orthorhombic Cu2SiO5 (Imm2), T/K = 300
functional: ML-DFT (r2SCAN)
k_L (no isotope scattering): 9.9 W m⁻¹ K⁻¹

orthorhombic CdYRbS3 (Cmcm), temperature: 300
functional: ML-DFT (r2SCAN)
isotropic average of the lattice thermal conductivity tensor at 300 K without isotopic disorder (phonon Boltzmann equation, r2SCAN meta-GGA): 1.50 W m⁻¹ K⁻¹

tetragonal La3Cd2Ag3Te8 (P-4)
functional: ML-r2SCAN+rVV10
isotropic average of the lattice thermal conductivity tensor at 300 K without isotopic disorder (phonon Boltzmann equation, r2SCAN meta-GGA): 0.69 W m⁻¹ K⁻¹

Ba2Ac6Mg5Ti3S22 (C2/m), temperature: 300
functional: ML-r2SCAN+rVV10
isotropic average of the lattice thermal conductivity tensor at 300 K without isotopic disorder (phonon Boltzmann equation, r2SCAN meta-GGA): 1.02 W m⁻¹ K⁻¹

orthorhombic Li2NaCs2I5 (Immm), T/K = 300
functional: ML-r2SCAN+rVV10
k_L (no isotope scattering): 0.43 W m⁻¹ K⁻¹

Sr3PrRhO6 (R-3c), at 300 K
functional: ML-DFT (r2SCAN)
k_L (no isotope scattering): 4.1 W m⁻¹ K⁻¹

monoclinic Ga3In3Te12As2 (P2), T/K = 300
functional: ML-DFT (r2SCAN)
k_L (no isotope scattering): 1.08 W m⁻¹ K⁻¹

orthorhombic U2ScAgO8 (Cmmm), T/K = 300
functional: ML-DFT (r2SCAN)
k_L (no isotope scattering): 3.9 W m⁻¹ K⁻¹

rhombohedral PbC2O6 (R-3), temperature: 300
functional: ML-DFT (r2SCAN)
isotropic average of the lattice thermal conductivity tensor at 300 K without isotopic disorder (phonon Boltzmann equation, r2SCAN meta-GGA): 2.64 W m⁻¹ K⁻¹

cubic Ag2Cr2Zn2V2O15 (P23)
functional: ML-DFT (r2SCAN)
isotropic average of the lattice thermal conductivity tensor at 300 K without isotopic disorder (phonon Boltzmann equation, r2SCAN meta-GGA): 1.03 W m⁻¹ K⁻¹

rhombohedral Ga3P6N13 (R3m)
functional: ML-DFT (r2SCAN)
isotropic average of the lattice thermal conductivity tensor at 300 K without isotopic disorder (phonon Boltzmann equation, r2SCAN meta-GGA): 15.5 W m⁻¹ K⁻¹

orthorhombic ZrMnMgS4 (Imma), T/K = 300
functional: ML-DFT (r2SCAN)
k_L (no isotope scattering): 3.2 W m⁻¹ K⁻¹

Mg2Pb3O8 (C2/m), temperature: 300
functional: ML-DFT (r2SCAN)
isotropic average of the lattice thermal conductivity tensor at 300 K without isotopic disorder (phonon Boltzmann equation, r2SCAN meta-GGA): 6.6 W m⁻¹ K⁻¹

monoclinic Zr3MgLi4N6 (Cm), T/K = 300
functional: ML-DFT (r2SCAN)
k_L (no isotope scattering): 7.9 W m⁻¹ K⁻¹

monoclinic C2H8NO5P (P21/c), T/K = 300
functional: ML-DFT (r2SCAN)
k_L (no isotope scattering): 1.75 W m⁻¹ K⁻¹

FeYScSbO7 (Cmcm), at 300 K
functional: ML-DFT (r2SCAN)
k_L (no isotope scattering): 6.0 W m⁻¹ K⁻¹

monoclinic RhTlO2 (Cm), T/K = 300
functional: ML-DFT (r2SCAN)
k_L (no isotope scattering): 5.9 W m⁻¹ K⁻¹

YMg4Ga3GeP8 (C2/m)
functional: ML-DFT (r2SCAN)
isotropic average of the lattice thermal conductivity tensor at 300 K without isotopic disorder (phonon Boltzmann equation, r2SCAN meta-GGA): 4.0 W m⁻¹ K⁻¹

monoclinic KVS2O8 (P21), T/K = 300
functional: ML-r2SCAN+U
k_L (no isotope scattering): 1.24 W m⁻¹ K⁻¹

monoclinic NbTa2LuO9 (P21/m)
functional: ML-DFT (r2SCAN)
isotropic average of the lattice thermal conductivity tensor at 300 K without isotopic disorder (phonon Boltzmann equation, r2SCAN meta-GGA): 4.4 W m⁻¹ K⁻¹

Bi2(SO4)3 (R-3c), at 300 K
functional: ML-r2SCAN+U
k_L (no isotope scattering): 0.68 W m⁻¹ K⁻¹

trigonal Ag4CaBaSe4 (P-3m1)
functional: ML-r2SCAN+rVV10
isotropic average of the lattice thermal conductivity tensor at 300 K without isotopic disorder (phonon Boltzmann equation, r2SCAN meta-GGA): 0.54 W m⁻¹ K⁻¹

trigonal lead perrhenate (PbRe2O8) (P31m), T/K = 300
functional: ML-DFT (r2SCAN)
k_L (no isotope scattering): 0.80 W m⁻¹ K⁻¹

Cd4TeSe3 (R3m)
functional: ML-r2SCAN+rVV10
isotropic average of the lattice thermal conductivity tensor at 300 K without isotopic disorder (phonon Boltzmann equation, r2SCAN meta-GGA): 3.5 W m⁻¹ K⁻¹